# Values estimated by a neural network for real and hypothetical materials

formula & functional & remark & ρ [g/cm3] \\
\hline
non-crystalline Hf30.2Al6Y1.5O43.6N18.7 & ML-r2SCAN+rVV10 & a learned potential made the glass & 8.9 \\